Within ML-r2SCAN+SOC, Cs4NiP2O8 in No. 218 is found to have a r2SCAN gap with the coupling of 3.1 eV.

Cs4SrPb3Br12 in No. 229 was studied in ML-r2SCAN+SOC, where its r2SCAN gap with the coupling equals 1.7 eV.

germanium ditelluride (GeTe2) in No. 122 was studied in ML-r2SCAN+SOC, where its r2SCAN gap with the coupling equals 0.3 eV.

Within ML-r2SCAN+SOC, CsRbU2O7 in No. 2 is found to have a r2SCAN gap with the coupling of 1.6 eV.

N6H8O4 in No. 2 was studied in ML-r2SCAN+SOC, where its r2SCAN gap with the coupling equals 2.6 eV.

RaAl4O7 in No. 62 was studied in ML-r2SCAN+SOC, where its r2SCAN gap with the coupling equals 4.8 eV.

Within ML-r2SCAN+SOC, Cs2As2Se6 in Immm is found to have a r2SCAN gap with the coupling of 1.0 eV.

ZnCr2ZrSe6 in Cm was studied in ML-r2SCAN+SOC, where its r2SCAN gap with the coupling equals 0.5 eV.

Within ML-r2SCAN+SOC, C8H8Ag2Cl6O7S in No. 9 is found to have a r2SCAN gap with the coupling of 3.3 eV.

Within ML-r2SCAN+SOC, SrZnAsH in No. 129 is found to have a r2SCAN gap with the coupling of 1.0 eV.

BaBiF7 in No. 205 was studied in ML-r2SCAN+SOC, where its r2SCAN gap with the coupling equals 2.9 eV.

Ba2CaSi2O5Br4 in No. 90 was studied in ML-r2SCAN+SOC, where its r2SCAN gap with the coupling equals 5.2 eV.